Machine-learning estimates, not calculations

monoclinic ZrO2 [P21/c], Be(i)-Mg(Zr) associate by estimated hybrid DFT (HSE06) (remark: shallow levels aren't counted) → transition level ε(0/2+) measured down from the CBM 4.4 eV